A fitted model's guesses

Q: What does ML-r²SCAN+rVV10 give for C26H34I2N6Ni in P-1?
A: The E_f is -0.07 eV/atom.

Task: estimate the ML-r²SCAN+rVV10 with HSE06 band edges result for F-43m AlSb(100) on F-43m ZnSe(100).
Answer: valence band offset (AlSb relative to ZnSe) 0.98 eV

Q: What does ML-r2SCAN meta-GGA give for SrWO4 in I41/amd (remark: without LO-TO splitting)?
A: The highest Γ-point phonon frequency is 961 cm⁻¹.

Task: estimate the ML-r2SCAN meta-GGA result for Ge1 La2 Ni1 in Amm2.
Answer: ωp 2.18 eV

Q: What does ML-r2SCAN meta-GGA give for the (102) facet of As1 Pd5 Pt1 in P4/mmm?
A: The surface energy γ is 1.46 J m-2.

Q: What does ML-r²SCAN+rVV10 give for amorphous Te0.57Ga0.29P0.14 (remark: a learned potential made the glass)?
A: The formation energy relative to the pure elements is -0.16 eV/atom.

Task: estimate the ML-r2SCAN meta-GGA result for amorphous zirconium phosphorus boron oxynitride (Zr0.82P0.13B0.05O0.896N0.763) (remark: a learned potential made the glass).
Answer: total dielectric constant (electronic + ionic) 25.2

Task: estimate the ML-DFT (PBEsol) result for LaIn2 in Fd-3m.
Answer: B0 61 GPa

Q: What does ML-r2SCAN meta-GGA give for amorphous W0.66Si0.25Ni0.05Y0.04 (remark: a learned potential made the glass)?
A: The formation energy relative to the pure elements is 0.13 eV/atom.

Q: What does ML-r2SCAN meta-GGA give for the (20-1) surface of Sc2Ni11Pt8RhW in Pm?
A: The work function is 4.82 eV.

Task: estimate the ML-r2SCAN meta-GGA result for C16 Mo8 Rh1 Ti7 in P-1.
Answer: B0 312 GPa

Q: What does ML-r2SCAN meta-GGA give for NaLiTeO4 in P3m1?
A: The predicted Eg is 2.90 eV.

Q: What does ML-r2SCAN meta-GGA give for C13H7Cl2FO2 in P21 (at 300 kelvin)?
A: The κ_lat without phonon-isotope scattering is 1.33 W m⁻¹ K⁻¹.

Task: estimate the ML-r2SCAN meta-GGA result for Al2 Pd9 V1 in P4/mmm.
Answer: B0 184 GPa

Task: estimate the ML-HSE06 with spin–orbit coupling result for the interface of InP1−xSbx (x = 0.4375) with indium arsenide, (001) orientation, at the in-plane lattice constant of InAs0.75P0.25 (remark: this method failed a lab check).
Answer: valence band offset (InP0.5625Sb0.4375 relative to InAs) 0.28 eV

Q: What does ML-r²SCAN+rVV10 give for the (021) facet of B1 Nb1 Ta3 in Cmcm?
A: The work function is 4.17 eV.